Surrogate-model predictions

crystal; functional; remark; result
rhombohedral RbLuS2 (0001)/cubic ScF3 (110) stack; ML-estimated r²SCAN+rVV10; -; work of interfacial separation 0.3 J/m2
Pnnm Zr2Se(100) on Fm-3m HgPo(110); ML-estimated r²SCAN+rVV10; -; work of interfacial separation 1.8 J/m2
tetragonal Hf2Si (211)/orthorhombic ScSi (010) stack; ML-estimated r²SCAN+rVV10; -; work of interfacial separation 2.9 J/m2
hexagonal MgB2 (0001)/cubic Ba3SnO (100) stack; ML-estimated r²SCAN+rVV10; -; work of interfacial separation 2.4 J/m2
tetragonal Ba2ZrO4 (001)/tetragonal MgSiAs2 (001) stack; ML-estimated r²SCAN+rVV10; -; work of interfacial separation 1 J/m2
cubic ThN (100)/δ-Ni2Si (001) stack; ML-estimated r²SCAN+rVV10; -; work of interfacial separation 3.3 J/m2
tetragonal Pd4S (100)/hexagonal Co (0001) stack; ML-estimated r²SCAN+rVV10; -; work of interfacial separation 3.3 J/m2
D0a TaNi3 (001)/CsCl-type TbZn (110) stack; ML-estimated r²SCAN+rVV10; -; work of interfacial separation 3.4 J/m2
cubic SrTiO3 (110)/hexagonal TlInS2 (10-12) stack; ML-estimated r²SCAN+rVV10; -; work of interfacial separation 0.9 J/m2
cubic V3Si (110)/cubic ZrRu (100) stack; ML-estimated r²SCAN+rVV10; -; work of interfacial separation 5.4 J/m2
Tl (0001) deposited on tungsten carbide-structured TaN (10−10); ML-estimated r²SCAN+rVV10; this method has passed no lab check, and failed one on pairs that react; work of separation (WoS) 1 J/m2
WC-type MoP (0001)/cubic CoSi2 (111) stack; ML-estimated r²SCAN+rVV10; -; work of interfacial separation 4.7 J/m2